Approximate values from a learned model for possibly hypothetical materials (not first-principles results).

According to ML-r2SCAN, TiPd2In (space group Fm-3m) has a phonon-limited resistivity at 300 K of 86 μΩ cm.
According to ML-r2SCAN, Zn<sub>2</sub>Ga<sub>3</sub>Al (space group C2/m) has a plasma frequency of 8.1 eV.
According to ML-r2SCAN, SrRh<sub>2</sub>P<sub>4</sub> (space group I4) has a plasma frequency of 2.6 eV.
At the ML-r2SCAN+rVV10 with HSE06 band edges level, tetragonal zirconium silicon sulfide (001) on hexagonal Ba<sub>4</sub>Ta<sub>2</sub>O<sub>9</sub>(0001) (remark: this method failed a lab check) shows an electron barrier of 4.9 eV.
At the ML-r2SCAN+rVV10 level, CdBe<sub>2</sub>S<sub>3</sub> (space group Cc) (temperature: 300) shows a mean lattice thermal conductivity with one isotope of each element at 300 K by the Boltzmann equation in r2SCAN of 11 W/(m K).
At the ML-r2SCAN level, ScFeO<sub>3</sub> (space group C2/m) shows an electronic permittivity by r2SCAN of 5.1.
At the ML-HSE06 + spin-orbit coupling level, the interface of Zn<sub>0.5625</sub>Cd<sub>0.4375</sub>Se with Al<sub>0.75</sub>Ga<sub>0.25</sub>As<sub>0.5625</sub>Sb<sub>0.4375</sub>, pseudomorphic on InP(001) (remark: this method failed a lab check) shows a hole barrier from the first layer into the second of -1.0 eV.
At the ML-r2SCAN level, amorphous Al71Pb18As11 oxide (remark: a learned potential made the glass) shows a static dielectric constant of 10.